Machine-learning estimates, not calculations

## Nb3Si(100)/Cu(110) stack
ML-estimated r2SCAN+rVV10 results
ideal work of separation: 3.69 J/m2

## β-Co(111)/YBO3(100) stack
ML-estimated r2SCAN+rVV10 results
remark: this method failed a lab check: work of separation
ideal work of separation: 1.23 J/m2

## P63/mmc Ti2AlC(0001) on I4/mmm Pa(110)
ML-estimated r2SCAN+rVV10 results
ideal work of separation: 3.75 J/m2

## CuAl(001)/InGaAs2(001) [zincblende (100)] stack
ML-estimated r2SCAN+rVV10 results
remark: this method failed a lab check: work of separation
ideal work of separation: 1.77 J/m2

## Mg(0001) on VC(001) (rock salt structure)
ML-estimated r2SCAN+rVV10 results
remark: this method has passed no lab check, and failed one on pairs that react
ideal work of separation: 1.88 J/m2

## HoHg(111)/CaTe(100) stack
ML-estimated r2SCAN+rVV10 results
remark: this method failed a lab check: work of separation
ideal work of separation: 0.99 J/m2

## Pnma LaInO3(100) on Pna21 BiInO3(010)
ML-estimated r2SCAN+rVV10 results
ideal work of separation: 2.25 J/m2

## MgAs4(100)/CoAsS(010) stack
ML-estimated r2SCAN+rVV10 results
ideal work of separation: 0.44 J/m2

## Ti3Al(0001)/Cu3Sn(100) stack
ML-estimated r2SCAN+rVV10 results
ideal work of separation: 3.55 J/m2

## HoHg(100)/Zr5Si3(10-10) stack
ML-estimated r2SCAN+rVV10 results
ideal work of separation: 3.02 J/m2

## SrHg(110)/CuInS2(103) stack
ML-estimated r2SCAN+rVV10 results
remark: this method failed a lab check: work of separation
ideal work of separation: 1.86 J/m2

## Pm-3m ScRh3(110) on Pmc21 AlInN2(010) [wurtzite (10-10)]
ML-estimated r2SCAN+rVV10 results
remark: this method failed a lab check: work of separation
ideal work of separation: 3.07 J/m2

## CrSi2(10-10)/KCl(110) stack
ML-estimated r2SCAN+rVV10 results
ideal work of separation: 1.05 J/m2

## YbIn(111)/Nb4AlC3(0001) stack
ML-estimated r2SCAN+rVV10 results
ideal work of separation: 2.84 J/m2

## P-3m1 Er2O2Se(01-11) on Fd-3m MgSc2S4(100)
ML-estimated r2SCAN+rVV10 results
ideal work of separation: 0.71 J/m2

## hexagonal C(0001)/MgPSe3(0001) stack
ML-estimated r2SCAN+rVV10 results
remark: this method failed a lab check: work of separation
ideal work of separation: 0.3 J/m2